Values estimated by a neural network for real and hypothetical materials (not first-principles results):

When orthorhombic SrGa2SiN4 (space group Pmn21) is calculated with ML-HSE06 hybrid DFT, the ΔEf is -0.77 eV per atom. When orthorhombic strontium nickel palladium oxide SrNiPdO4 (space group Imma) is calculated with ML-r2SCAN+U, the ΔEf is -1.46 eV per atom.